Estimates from a network trained on simulations for materials that may not exist (not first-principles results):

Compound & Symmetry & Case & Theory & Remark & Result \\
\hline
amorphous Ni66In34 oxynitride with 47% N & - & - & ML-r2SCAN+rVV10 & a learned potential made the glass & mean nearest-neighbour bond distance 2.243 Å \\
Ca2Ag3Au & Cm & - & ML-r2SCAN & - & small-sphere absorption in water over the 700–1350 nm range 6.43 μm²/μm³ \\
Al7ZnCoAgAu3 & P4/mmm & - & ML-r2SCAN & - & predicted SOC-corrected band gap 0.00 eV \\
tetragonal Li$_{4}$Fe$_{3}$GaO$_{8}$ & P$\bar{4}$m2 & 300 K & ML-r2SCAN+U & - & lattice contribution to the thermal conductivity 8.0 W/mK \\
monoclinic Na$_{2}$SrThTe$_{4}$ & P2/m & - & ML-r2SCAN+rVV10 & - & E$_{coh}$ with spin-orbit coupling 3.89 eV/atom \\
triclinic C$_{6}$H$_{15}$AgF$_{6}$N$_{3}$S & P$\bar{1}$ & - & ML-r2SCAN + SOC & - & conduction-band spin-splitting coefficient α 0.0000 eV Å \\
rock-salt sodium iodide (110) on a trigonal magnesium iodide (0001) substrate & - & - & ML-r2SCAN+rVV10 with HSE06 band edges & - & conduction band lineup (film measured from the substrate) 1.06 eV \\
rhombohedral ScTi$_{4}$Mn$_{2}$ & R$\bar{3}$m & - & ML-r2SCAN & - & imaginary part of the interband dielectric function at 1.25 eV 28.8 \\
orthorhombic Li$_{2}$CdSiO$_{2}$S$_{2}$ & Fmm2 & - & ML-r2SCAN & - & abs(d$_{h}$) 1.30 pC/N \\
Cs4AgBr3 & Cmmm & - & ML-r2SCAN + SOC & - & conduction-band spin-splitting coefficient α 0.0000 eV Å \\
monoclinic RhF$_{4}$ & C2/c & - & ML-r2SCAN+U+rVV10 & - & specific heat at constant volume at 298 K 0.553 kJ/(kg K) \\
Mg3Mn3BiAs2 & Aem2 & - & ML-r2SCAN & - & θ$_{D}$ 296 K \\